Surrogate-model predictions

monoclinic HfO2 [P21/c], C on Hf's site next to W on Hf's site; ML-estimated hybrid DFT (HSE06) (remark: shallow levels aren't counted); double donor level (2+/+) below E_c: 2.64 eV